ML estimates for possibly hypothetical materials.

When interstitial H (Hᵢ) in Ca₂BiVO₆ (space group Cmc2₁) is calculated with ML-hybrid DFT (HSE06) (remark: further charges may be stable), the ε(+1/0) − Ev is 2.7 eV.
We ran ML-r2SCAN with HSE06 band edges on a F vacancy defect (Vac_F) in calcium pentafluoroaluminate (space group C2/c) (in the growth that favours it most) (remark: further charges may be stable) and found that its formation energy with the Fermi level at midgap is -0.6 eV.
When S on the Bi site (S_Bi) in Bi₂Te₂S (space group R3̄m) (in the growth that favours it most) is calculated with ML-r2SCAN+rVV10 with HSE06 band edges (remark: further charges may be stable), the formation energy with the Fermi level at midgap is 1.6 eV.
When PrHf2CrPbC3 (space group P-42m) is calculated with ML-r2SCAN, quasi-harmonic to first order, the average linear CTE at 300 K (r2SCAN) is 7 ppm/K.
We ran ML-hybrid DFT (HSE06) on Mn₄Ga₂GeSb₈Mo (space group P3̄1m) and found that its estimated band gap Eg is 0.0 eV.
When the interface between CuPd(110) and ThO₂(111) is calculated with ML-r2SCAN+rVV10 with HSE06 band edges, the n-type Schottky barrier is 2.9 eV.
We ran ML-r2SCAN+rVV10 on Ba₂Ca₂BiSbSe (space group P1̄) and found that its effective mass of a hole (m*h) is 1.4 m_e.
We ran ML-DFT (r2SCAN) on magnesium scandium sulfide (space group Cm) and found that its r2SCAN high-frequency relative permittivity is 6.2.
We ran ML-r2SCAN with HSE06 band edges on a Fe-on-Mg substitution (Fe_Mg) in MgZnO₂ (space group P3m1) (remark: further charges may be stable) and found that its ε(+1/0) − Ev is 2.9 eV.
We ran ML-r2SCAN+rVV10 with HSE06 band edges on trigonal Ag₂F(011̄1) on cubic BaSe(100) (remark: this method failed a lab check) and found that its n-type Schottky barrier is 1.3 eV.
When amorphous Sc₀.₇Al₀.₃O₁.₅/4H-SiC is calculated with ML-r2SCAN with hybrid band edges (remark: a learned potential made the glass; this method failed a lab check), the conduction-edge offset (Sc₀.₇Al₀.₃O₁.₅ relative to 4H-SiC) is 0.9 eV.
We ran ML-r2SCAN+rVV10 with HSE06 band edges on tetragonal Si₃Ge(112) [diamond structure (110)]/cubic Si(100), coincidence cell 2 and found that its valence band offset of Si₃Ge with respect to Si is 0.2 eV.